Compound, Symmetry, System, Method, Remark, Result
In, I4/mmm, dilute Al solute, ML-r²SCAN, -, dissolution energy from the elemental solute 0.55 eV
tetragonal Pb₂ZrTiO₆ (110) [perovskite (100)]/cubic Mg₂Sn (111) heterojunction, -, -, ML-r²SCAN+rVV10 with HSE06 band edges, -, ΔE_v (film relative to the substrate) -3.48 eV
TaTeCl₉, P1̄, -, ML-r²SCAN+rVV10, -, effective mass (holes) 4.7 m_e
Sm₀.₇Zn₀.₃O₁.₃₅ gate dielectric on GaN, -, -, ML-r²SCAN with hybrid band edges, a learned potential made the glass; this method failed a lab check; 4f levels left out, ΔE_c (insulator relative to the semiconductor) 0.79 eV